Surrogate-model predictions

Calculations on Zr-vacancy-assisted migration of Zr-site Re in rock-salt zirconium nitride with ML-predicted r²SCAN yield a migration barrier of 3.9 eV.
Calculations on Mg on Al's site next to Se on O's site in alpha-Al2O3 (space group R-3c) with ML-estimated HSE06 yield a binding energy (positive if they attract) (between neutral defects) of 1.97 eV.
Calculations on Pt on Si's site next to W on Si's site in zinc-blende SiGe (space group F-43m) (an ordered alloy) with surrogate HSE06 (remark: shallow levels aren't counted) yield a transition level above valence band (+1/0) of 0.33 eV.
Calculations on P on a lattice site paired with a H interstitial in c-silicon with ML-HSE06 yield a binding energy (positive if they attract) (Fermi level at the conduction band's bottom) of 0.95 eV.
With ML-HSE06, we obtain for Al-site Hf paired with N-site Si in 2H-aluminum nitride (remark: shallow levels aren't counted) a transition level above valence band (+2/+1) of 1.54 eV.
Calculations on Ga-site Cu paired with an O self-interstitial in beta-gallium oxide (space group C2/m, monoclinic) with estimated HSE06 yield a binding energy (positive if they attract) (Cu_Ga(0) + O_i(0) → Cu_Ga–O_i(0)) of 1.04 eV.
With estimated HSE06, we obtain for Sc-site Lu paired with O-site N in cubic scandium oxide (space group Ia-3, cubic) (remark: shallow levels aren't counted) a transition level above valence band (0/-1) of 2.17 eV.
With ML-predicted r²SCAN, we obtain for Zr-vacancy-assisted migration of Zr-site B in tetragonal zirconia (q=-5) a migration barrier of 2.29 eV.
With ML-predicted HSE06, we obtain for Ge-site B paired with a Ni interstitial in rutile germanium dioxide a binding energy (positive if they attract) (B_Ge(-1) + Ni_i(0) → B_Ge–Ni_i(-1)) of 0.88 eV.
Calculations on Co migration by the interstitial mechanism in SiC (space group F-43m) (3C, charge +2) with ML-HSE06 yield a migration barrier of 2.49 eV.
With ML-estimated HSE06, we obtain for Ag on Cd's site next to C on Te's site in zinc-blende CdTe (space group F-43m) (remark: shallow levels aren't counted) a transition level above valence band (+1/-1) of 0.27 eV.
With ML-estimated HSE06, we obtain for a Hf antisite on the Zr site paired with a Zr self-interstitial in HZO (space group Pc, monoclinic) (an ordered alloy) a binding energy (positive if they attract) (Fermi level at the conduction band's bottom) of 0.68 eV.
With ML-predicted HSE06, we obtain for O-site F paired with a Li interstitial in hafnium oxide (space group Pca2_1, orthorhombic) a binding energy (positive if they attract) (F_O(-1) + Li_i(-2) + e⁻ → F_O–Li_i(-4)) of 1.03 eV.
With ML-predicted HSE06, we obtain for Si-site C paired with Si-site Cu in low quartz (silica) a binding energy (positive if they attract) (C_Si(+1) + Cu_Si(0) → C_Si–Cu_Si(+1)) of 1.38 eV.
With surrogate HSE06, we obtain for Cl on As's site next to Se on As's site in zinc-blende AlAs (space group F-43m) a binding energy (positive if they attract) (Fermi level at the valence band's top) of -0.58 eV.
With ML-predicted HSE06, we obtain for In-site Ga paired with a N interstitial in bixbyite indium oxide (space group Ia-3, cubic) a binding energy (positive if they attract) (Ga_In(0) + N_i(+2) → Ga_In–N_i(+2)) of 0.61 eV.